compound	method	ρ_mass [g/cm^3]
amorphous Si56La29Sr15 oxynitride with 31% N	an ML model of a learned potential	4.25